Machine-learning estimates, not calculations

ML-estimated HSE06 run on theta-Al2O3 (C2/m), single Ca atom replacing Al in the first coordination shell of a single In atom replacing Al (remark: shallow levels aren't counted) finished: 0/-1 level relative to the VBM = 0.93 eV
ML-estimated HSE06 run on 3C-SiC, nearest-neighbor pair of a P atom occupying a C site and As on the Si site finished: binding energy for As_Si(+1) + P_C(+1) → As_Si–P_C(+2) = -0.56 eV
estimated HSE06 run on polar orthorhombic HfO2, substitutional P on the O sublattice paired with Zr at a Hf site finished: binding energy when E_F lies at mid-gap = 0.05 eV
ML-predicted HSE06 run on Hf0.5Zr0.5O2 in hafnia's polar orthorhombic form, with Hf and Zr in alternate (001) planes, V_Hf-Li_i pair (remark: shallow levels aren't counted) finished: thermodynamic charge transition level (+1/0) from the valence band = 1.36 eV
surrogate HSE06 run on β-Ga2O3, Sc on Ga's site next to a vacancy of O finished: binding energy, neutral complex from neutral partners = -0.17 eV
ML-estimated HSE06 run on wurtzite GaN (P63mc), Te on N's site next to a vacancy of Ga finished: binding energy at E_F = mid-gap = 4.2 eV
surrogate HSE06 run on alpha-quartz SiO2 (P3221), complex of fluorine replacing an oxygen atom and strontium replacing a silicon atom (remark: shallow levels aren't counted) finished: ε(0/-1) referenced to the valence band edge = 2.23 eV
estimated HSE06 run on wurtzite ZnO, S_O substitution beside a Nb atom occupying a Zn site (remark: shallow levels aren't counted) finished: ε(+2/+1) above the valence band maximum = 1.95 eV